Surrogate-model predictions

P42/mnm TiO2(100) on Fm-3m K2O(111) was studied in ML-r2SCAN+rVV10, where its W$_{sep}$ equals 0.5 J m⁻².

IrSi(011) (Pnma)/CaHBr(001) (P4/nmm) was studied in ML-r2SCAN+rVV10 (remark: this method failed a lab check: work of separation), where its W$_{sep}$ equals 0.29 J m⁻².

PrOI(001) (P4/nmm)/ZnCr$_{2}$O$_{4}$(100) (Fd$\bar{3}$m) was studied in ML-r2SCAN+rVV10, where its W$_{sep}$ equals 0.74 J m⁻².

NbTe$_{4}$(110) (P4/mcc)/Ca$_{2}$SnO$_{4}$(101) (Pbam) was studied in ML-r2SCAN+rVV10 (remark: this method failed a lab check: work of separation), where its W$_{sep}$ equals 0.63 J m⁻².